# Values estimated by a neural network for real and hypothetical materials

According to ML-DFT-r2SCAN, a neutral mercury vacancy (V_Hg) in Hg1 Ho1 Sc1 (No. 62) (in the mercury-rich limit) has a formation energy of 2.82 eV.
According to ML-DFT-r2SCAN, the (110) surface of AgCu(SO4)F (C2/c) (from the bulk band edges) has an IP of 6.83 eV.
According to ML-DFT-r2SCAN, CoTa on amorphous ZrO2 (remark: a learned potential made the glass; this method failed a lab check) has a metal gate effective work function of 4.00 eV.
According to ML-DFT-r2SCAN, S3 Se1 Y4 (No. 194) has a ΔH_f of -2.21 eV atom⁻¹.
At the ML-r2SCAN+rVV10 level, a film of Ni(001) on Co-terminated CoSi(111) (remark: this method failed a lab check) shows a work of separation W_sep of 4.22 J m-2.
According to ML-r2SCAN+rVV10, K2 Na2 Se1 Te1 (No. 99) has an electron effective mass m* of 0.263 m_0.
At the ML-DFT-r2SCAN level, the (011) facet of Li6 Mg1 O4 (No. 63) shows a surface energy σ of 0.81 J m-2.
According to ML-DFT-r2SCAN, Ga15 Pd8 Y7 Zn7 (No. 123) has a bulk modulus of 103 GPa.
At the ML-r2SCAN+rVV10 with HSE06 band edges level, a sulfur vacancy (V_S) in Fr2 Ni3 S4 (No. 194) (at the defect's most favorable μ limit) (remark: further charges may be stable) shows a defect formation energy at mid-gap of 1.34 eV.
According to ML-r2SCAN+rVV10, Ag1 As2 Cs2 La1 S1 Se5 (No. 1) has an electron effective mass m* of 1.02 m_0.
According to ML-DFT-r2SCAN, ErBSe3 (P31) has a r2SCAN-calculated ε_inf of 6.72.
At the ML-DFT-r2SCAN level, ScAs on a H-terminated diamond(001) substrate shows an interface energy E_int of 1.66 J m-2.
According to ML-DFT-r2SCAN, Ag1 Ge1 La3 Te7 (No. 173) (calculated at 300 K) has a phonon thermal conductivity of the isotopically pure crystal of 1.03 W m-1 K-1.
According to ML-r2SCAN+rVV10, amorphous S32Ge51Te17 (remark: a learned potential made the glass) has an elastic modulus of 34.4 GPa.
According to ML-DFT-r2SCAN, amorphous SiO2/HfO2 with a dipole layer of P oxide (10.9×10¹⁴ cations/cm²) (remark: a learned potential made the glass; this method failed a lab check; the HfO2 is largely crystalline) has a threshold voltage shift ΔV_th of -0.478 V.
According to ML-DFT-r2SCAN, amorphous Ba54Te46 oxide (remark: a learned potential made the glass) has an ε(0) of 13.1.
According to ML-r2SCAN+rVV10, Cs3 I4 Re3 S4 (No. 225) (calculated at 300 K) has a phonon thermal conductivity of the isotopically pure crystal of 0.310 W m-1 K-1.
At the ML-DFT-r2SCAN level, the (0001) facet of As6 Mg1 Zn2 Zr3 (No. 164) shows a surface energy σ of 0.49 J m-2.
At the ML-r2SCAN with HSE06 band edges level, IrGe on ZnSe(110) (remark: this method failed a lab check) shows an n-type Schottky barrier of 1.08 eV.
At the ML-DFT-r2SCAN level, Cs1 F6 Fr1 Ge2 (No. 8) shows a hole effective mass m_h* of 1.73 m_0.
At the ML-DFT-r2SCAN level, Ga4 Ir2 Mg1 (No. 194) shows a bulk modulus of 132 GPa.
At the ML-r2SCAN with HSE06 band edges level, IrSn on an InGaAs2(001) substrate (remark: this method failed a lab check) shows an n-type Schottky barrier of -0.01 eV.
According to ML-r2SCAN+U, KThFeO5 (C2/c) has a predicted E_g of 0.84 eV.
According to ML-DD-RSH-CAM, Tb on Ca's site in Ca2ZnO3 (Cmc21) (remark: further charges may be stable; 4f levels left out) has a (0/+1) CTL above the VBM of 5.71 eV.